Bi4Ba3O12 [Pmm2] by ML-r²SCAN → rms Fermi velocity 6.19 ×10⁵ m/s
AlIn2TlF6 [P-1] by ML-r²SCAN shifted to the HSE06 gap → refractive index at long wavelengths 2.04
Ga2PdIrTi2 [P-6m2] by ML-r²SCAN (remark: probably metallic, and in good metals electrons carry most of the heat) → minimum lattice thermal conductivity 0.84 W/(m K)
Ce(111) coating on LaOBr(001) by ML-r²SCAN+rVV10 (remark: this method failed a lab check) → contact angle 128 degrees
Au4NiSc [F-43m] by ML-r²SCAN → reflectance (633 nm) 59.8 %
HfSi2Au2 [P6/mmm] by ML-r²SCAN → states at Fermi level with spin-orbit coupling 0.324 per eV per atom
HfTb2O5 [P21/c] by ML-HSE06 (remark: 4f levels left out) → estimated least direct gap 5.82 eV
Ga4Rh3Ru [P4/mmm] by ML-r²SCAN → reflectance (450 nm) 46.6 %
SnIr4FeMg2 [P4/mmm] by ML-r²SCAN → spin polarisation of current 59 %
Cr2CoSe4 [Fd-3m], absolute temperature 300 K by ML-r²SCAN → median speed (heat carriers) 2.35 km/s
CaPt4B [P6/mmm] by ML-r²SCAN → lowest plasmon 14.8 eV
Fe2RhLi6 [C2/m] by ML-r²SCAN → permittivity at 633 nm (ε2) 15.3